Surrogate-model predictions

With ML-estimated r2SCAN+rVV10, we obtain for P4/mmm FePt(101) on F-43m CdSe(110) (remark: this method failed a lab check: work of separation) an interface separation energy of 1.3 J m-2.

Calculations on Ti2AlC(0001) on MgBe2N2(0001) with ML-estimated r2SCAN+rVV10 (remark: this method failed a lab check: work of separation) yield an interface separation energy of 3.25 J m-2.

Calculations on TaN(10-10) (P-6m2) on TiAlN2(001) [rock salt (100)] with ML-estimated r2SCAN+rVV10 yield an interface separation energy of 4.14 J m-2.

With ML-estimated r2SCAN+rVV10, we obtain for P6222 NbSi2(0001) on P-3m1 HfS2(0001) (remark: this method failed a lab check: work of separation) an interface separation energy of 0.78 J m-2.

With ML-estimated r2SCAN+rVV10, we obtain for LaScO3(100) covered by Al3Sc(111) (remark: this method failed a lab check: a work of adhesion's change between two substrates) a work of interfacial separation per unit area of 1.32 J m-2.

With ML-estimated r2SCAN+rVV10, we obtain for AuSn(10-10) on Pd4S(110) an interface separation energy of 2.64 J m-2.

Calculations on Im-3m V(100) on P4/mbm V3B2(100) with ML-estimated r2SCAN+rVV10 yield an interface separation energy of 5.72 J m-2.

Calculations on NbIr3(110) on tetragonal BaTiO3(100) with ML-estimated r2SCAN+rVV10 (remark: this method failed a lab check: work of separation) yield an interface separation energy of 2.32 J m-2.

Calculations on ThSiO4(110) on CsAgO(100) with ML-estimated r2SCAN+rVV10 yield an interface separation energy of 0.82 J m-2.

Calculations on WC(10-11) on Zr3O(10-11) with ML-estimated r2SCAN+rVV10 yield an interface separation energy of 3.77 J m-2.

Calculations on TaSi2(10-10) on Os(10-11) with ML-estimated r2SCAN+rVV10 yield an interface separation energy of 5.17 J m-2.

With ML-estimated r2SCAN+rVV10, we obtain for NaBr(100) on cubic GeTe(110) an interface separation energy of 0.29 J m-2.